Estimates, from a fitted model

For each compound: ML-estimated highest phonon frequency [cm-1]; ML-estimated formation energy [eV/atom]
ErFeS3 = 360 -1.4
HfCuBi2O6 = 710 -1.9
Pb0.97Co0.03WO4 = 920 -1.9
BCdTe3 = 680 -0.16
ZnCu(AsS3)2 (P2/c) = 430 -0.30
Cu2Si4O = 560 -0.40
Rb3Be2Se4 = 620 -1.2
SH4Pb2(BrO2)2 = 2700 -1.1
Cs4SnCl6 (R-3c) = 200 -2.0
Lu2AgGa3 = 230 -0.57
ZnCr2Cu4P2O16 = 1200 -1.6
Cd0.79Ni0.21S = 330 -0.65
TbCrAl4 = 370 -0.37
YLuO3 = 630 -3.9
I6S = 360 0.08
GaAg(PS3)2 = 590 -0.46
Sc(NO3)3 = 1700 -0.9
Rb6Ti3O9 = 800 -2.7
Sr2MgSO6 = 980 -2.8
AlSe (P-6m2) = 450 -1.0
Hg3O2F2 = 520 -0.9
B2AsO5 = 1300 -2.2
Eu2CdSb2 (Cmc21) = 160 -1.0
IF3 = 600 -1.3